Rough figures, taken from calculations and perturbed at random

approximate DFT-HSE06 run on alpha-aluminum(III) oxide, Cl_O–Y_Al complex (remark: the host may rearrange around Cl_O–Y_Al(-1); the host may rearrange around Cl_O(-1)) finished: Eb (positive if bound) for (Cl_O–Y_Al)^-1 from Cl_O^-1 + Y_Al^0 = 0.63 eV
approximate DFT-HSE06 run on wurtzite GaN (P63mc), Li on Ga's site next to O on N's site finished: Eb (positive if bound) for Fermi energy at the conduction band edge = 1.71 eV
approximate DFT-HSE06 run on orthorhombic hafnium(IV) oxide (Pca21), Zr_Hf–O_i complex finished: Eb (positive if bound) for Fermi energy at the conduction band edge = -0.07 eV